Surrogate-model predictions

{"formula": "R-3m SnSb2Te4(0001) on Pn-3m Cu2O(111)", "xc": "surrogate r2SCAN+rVV10", "W_sep [J/m^2]": 0.8}